Machine-learning estimates, not calculations

ML-HSE06 predicts that the Al_Ce substitutional defect in the first coordination shell of an interstitial C atom in ceria (CeO2) (Fm-3m) has a binding energy of the neutral pair of 3.58 eV.

surrogate HSE06 gives interstitial Ni adjacent to Sc occupying one Be site in wurtzite BeO (P63mc) a binding energy (positive if they attract) (Sc_Be(-1) + Ni_i(-2) → Sc_Be–Ni_i(-3)) of 1.08 eV.

estimated HSE06 predicts that one F atom in an interstitial position with Cl on the O sublattice as its nearest neighbour in β-Ga2O3 has a binding energy (Fermi level at the host's own trapped hole's level) of 0.04 eV.

ML-predicted HSE06 predicts that B substituting for Si next to a Be_i interstitial in β-Si3N4 has a binding energy of the pair in charge state +1 of 2.41 eV.

ML-estimated HSE06 predicts that the B_Hf-Nb_Hf pair in monoclinic HfO2 has a binding energy (positive if they attract) (B_Hf(0) + Nb_Hf(+1) → B_Hf–Nb_Hf(+1)) of 0.35 eV.

ML-HSE06 gives interstitial Cl next to S on the As sublattice in zinc-blende GaAs a binding energy for all-neutral constituents of 1.39 eV.

ML-HSE06 gives the Se_N substitutional defect and a single Be atom replacing Ga side by side in wurtzite GaN (P63mc) a binding energy evaluated at the conduction band's bottom of 1.24 eV.

ML-HSE06 gives the Cr_i-Mn_i complex in wurtzite ZnO an energy gain upon Cr_i(+2) + Mn_i(+3) → Cr_i–Mn_i(+5) of -1.73 eV.

ML-HSE06 gives the 1NN complex of F on the O sublattice with the Ti-on-Sc substitution in cubic Sc2O3 (Ia-3) a binding energy of the 0 complex of 0.62 eV.

ML-estimated HSE06 gives the Co interstitial and a single Ca atom replacing Si side by side in SiGe, ordered as zinc blende (the real alloy is random) a binding energy of the pair in charge state -1 of 0.95 eV.

estimated HSE06 gives La replacing a Mg atom paired with a Fe interstitial in rock-salt MgO a complex binding energy for total charge +2 of -0.41 eV.

ML-HSE06 gives interstitial Ni immediately neighbouring substitutional Ga on the Al site in θ-Al2O3 a neutral binding energy of 0.24 eV.

ML-HSE06 predicts that Bi occupying one Si site directly beside Ag occupying one Si site in c-Si has a fixed-charge binding energy (q = 0) of 0.84 eV.

ML-estimated HSE06 predicts that substitutional Ni on the C site adjacent to the Co_i defect in 4H-SiC has a binding energy (positive if they attract) (between neutral defects) of 2.1 eV.

ML-predicted HSE06 predicts that P on Te's site next to Sb on Zn's site in zinc-blende ZnTe has a binding energy, neutral complex from neutral partners of 2.02 eV.

ML-HSE06 predicts that the nearest-neighbour configuration of the Co_i defect and Si substituting for O in cassiterite (SnO2) has a binding energy (positive if they attract) (Si_O(+1) + Co_i(+1) → Si_O–Co_i(+2)) of 1.14 eV.